Surrogate-model predictions

L12 Ni3Si (110) on CdI2-type PdTe2 (0001); ML-estimated r2SCAN+rVV10; interface separation energy 2.64 J/m²
Fm-3m Au(111) on F-43m InP(111)B; ML-estimated r2SCAN+rVV10 (remark: this method failed a lab check: work of separation); interface separation energy 1.36 J/m²
Immm V3B4(110) on Pa-3 RuTe2(100); ML-estimated r2SCAN+rVV10 (remark: this method failed a lab check: work of separation); interface separation energy 1.69 J/m²
orthorhombic RuB2 (110) on orthorhombic La2TiO5 (001); ML-estimated r2SCAN+rVV10 (remark: this method failed a lab check: work of separation); interface separation energy 2.01 J/m²
orthorhombic InI (010) on cubic BeS (100); ML-estimated r2SCAN+rVV10; interface separation energy 0.79 J/m²
B3 BeTe (110) on hexagonal K3P (10-10); ML-estimated r2SCAN+rVV10; interface separation energy 0.37 J/m²
Fm-3m KCl(110) on R-3m B(10-11); ML-estimated r2SCAN+rVV10; interface separation energy 1.03 J/m²
hexagonal TaB2 (0001) on tetragonal Pt2Si (112); ML-estimated r2SCAN+rVV10; interface separation energy 4.54 J/m²
tetragonal Zr3Te (100) on monoclinic Cu6Sn5 (110); ML-estimated r2SCAN+rVV10; interface separation energy 2.66 J/m²
I4/mmm ZrH2(112) on I-42d SiO2(001); ML-estimated r2SCAN+rVV10 (remark: this method failed a lab check: work of separation); interface separation energy 2.26 J/m²
I-42d MgSiAs2(100) on R-3m SmSI(0001); ML-estimated r2SCAN+rVV10; interface separation energy 0.24 J/m²
Cmme Pb2OClF(010) on I4/mcm KN3(112); ML-estimated r2SCAN+rVV10; interface separation energy 0.29 J/m²
CaF2-type NiSi2 (110) on cubic SnTe (110); ML-estimated r2SCAN+rVV10 (remark: this method failed a lab check: work of separation); interface separation energy 0.84 J/m²
hexagonal Hf5Si3 (10-10) on tetragonal Y2BiO2 (001); ML-estimated r2SCAN+rVV10; interface separation energy 2.66 J/m²
cubic RbBr (110) on t-HfO2 (101); ML-estimated r2SCAN+rVV10; interface separation energy 0.45 J/m²
rutile-type IrO2 (101) on orthorhombic VB (010); ML-estimated r2SCAN+rVV10; interface separation energy 5.22 J/m²